Rough figures, taken from calculations and perturbed at random

approximate HSE06 hybrid DFT predicts that a P atom occupying a Si lattice site neighboring a missing C atom (P(Si)–v(C)) in 4H-SiC in P6_3mc, no. 186 has a (+3/+2) defect level above the top of the valence band of 0.34 eV.
approximate HSE06 hybrid DFT predicts that a Sc atom occupying a Hf lattice site neighboring a Ta atom occupying a Hf lattice site (Sc(Hf)–Ta(Hf)) in ferroelectric orthorhombic HfO2 (remark: some electrons of Sc_Hf–Ta_Hf(-6) may be the host's own; Sc_Hf–Ta_Hf(-6) may not be converged; some electrons of Sc_Hf–Ta_Hf(-8) may be the host's own; Sc_Hf–Ta_Hf(-8) may not be converged) has a (-6/-8) defect level above the top of the valence band of 6.5 eV.